Learned estimates of DFT results (not calculations).

[ML-r2SCAN] La2PtSi (space group P21/m): predicted bandgap = 0.0 eV